Machine-learning estimates, not calculations

Formula; Method; Work of separation [J/m²]
P6/mmm LaCu₂(0001) grown on Pa3̄ PdAs₂(111); ML-predicted r2SCAN+rVV10; 3.13
I4/mmm Gd2BiO2(101) on Cmcm HfGe2(010); ML-predicted r2SCAN+rVV10; 1.69